Output of a DFT surrogate for possibly hypothetical materials (not simulated directly):

Ti$_2$FePtSb$_2$ [I-42d, tetragonal], selenium on the antimony site (SeSb) by ML-r2SCAN with HSE06 band edges (remark: further charges may be stable) => transition level above valence band (+1/0) 1.41 eV
amorphous La51Y23B13Ge13 oxide by ML-r2SCAN+rVV10 (remark: a learned potential made the glass) => density 5.53 g/cm³
titanium [P6$_3$/mmc, hexagonal], isolated Mn solute atom by ML-r2SCAN => heat of solution from its element 0.12 eV
AsRuS [Pmm2, orthorhombic] by ML-HSE06 => predicted band gap 1.15 eV
PbLa$_2$S$_4$ [R3m, rhombohedral] by ML-r2SCAN => electron effective mass 1.09 electron masses
Rh (111) deposited on C-ended ζ-Fe2N-structured W$_2$C (110) by ML-r2SCAN+rVV10 (remark: this method failed a lab check) => work of separation 4.05 J/m²
CdSe/GaSb on InP(001) by ML-HSE06 + SOC (remark: this method failed a lab check) => hole barrier from the first layer into the second -1.55 eV
Mn$_2$ZnHSe$_2$O$_9$ [P-1, triclinic], evaluated at temperature T = 300 K by ML-r2SCAN+U => isotopically pure lattice thermal conductivity 2.04 W/(m K)
Nb5S3 [Pnma] by ML-PBEsol => phonon-limited resistivity at 300 K 164 μΩ cm
Ag3Ti on amorphous HfO2 by ML-r2SCAN (remark: a learned potential made the glass; this method failed a lab check) => effective work function 3.77 eV
InGeO(001) slab [P4/nmm, tetragonal] by an ML model of the study of adsorption in HSE06 (starting from r2SCAN+rVV10's structures) => adsorption energy of O by HSE06 1.47 eV
Cd$_2$Ge$_2$AsP$_3$ [C2, monoclinic], evaluated at temperature T = 300 K by ML-r2SCAN => isotopically pure lattice thermal conductivity 10.8 W/(m K)
Zn$_3$Te$_2$Se [Cc, monoclinic] by ML-HSE06 => predicted band gap 2.23 eV
bcc W (110)/hexagonal AlN (10-10) Schottky contact, lattice match 2 by ML-r2SCAN+rVV10 with HSE06 band edges (remark: this method failed a lab check) => electron barrier 2.69 eV
AlAs$_{0.125}$P$_{0.75}$Sb$_{0.125}$/MgSTe (12.5% Te) heterostructure, pseudomorphic on AlAs$_{0.25}$Sb$_{0.75}$(001) by ML-HSE06 + SOC (remark: this method failed a lab check) => electron barrier from the first layer into the second 0.73 eV
Cr$_5$B$_2$(001) slab [C2/c, monoclinic] by ML-r2SCAN => adsorption energy of S by r2SCAN -3.21 eV